Estimated by a model fitted to DFT

Calculations on the B-on-Hf substitution paired with a vacant Hf site at nearest-neighbour distance in monoclinic HfO2 in P21/c with ML-HSE06 (remark: shallow levels aren't counted) yield a ε(-1/-3) − E_V of 2.04 eV.
Calculations on the first-neighbour pair formed by a single Hf vacancy and one Te atom in place of a host O atom in HfZrO4 in Pc (an ordered alloy) with estimated HSE06 (remark: shallow levels aren't counted) yield an energy of the 0/-2 transition above the valence band top of 2.71 eV.